ML estimates for possibly hypothetical materials.

With ML-r²SCAN, we obtain for amorphous In0.62Si0.31Sn0.07O1.69 (remark: a learned potential made the glass) a DC dielectric constant of 11.8. Calculations on amorphous Se86Si14 with ML-r²SCAN (remark: a learned potential made the glass) yield a DC dielectric constant of 7.00. With ML-r²SCAN, we obtain for amorphous Si68B14Al9Mg9 oxynitride with 7% N (remark: a learned potential made the glass) a DC dielectric constant of 4.71. Calculations on amorphous As58Ge20Se22 with ML-r²SCAN (remark: a learned potential made the glass) yield a DC dielectric constant of 15.0. Calculations on amorphous SiBTeOxNy (Si:B:Te = 55:26:19, O:N = 67:33) with ML-r²SCAN (remark: a learned potential made the glass) yield a DC dielectric constant of 6.68. With ML-r²SCAN, we obtain for amorphous Ge41Sn14Te45 (remark: a learned potential made the glass) a DC dielectric constant of 36.8. Calculations on amorphous Al0.79Sr0.11Si0.1O1.495 with ML-r²SCAN (remark: a learned potential made the glass) yield a DC dielectric constant of 8.4. With ML-r²SCAN, we obtain for amorphous HfZrOxNy (Hf:Zr = 96:4, O:N = 28:72) (remark: a learned potential made the glass) a DC dielectric constant of 26.5.